By comparison, the ML-estimated hardness of W0.75Mo0.25C is 1800 HV. By comparison, the ML-estimated hardness of Gd0.29Y0.71Ni3 is 673 HV.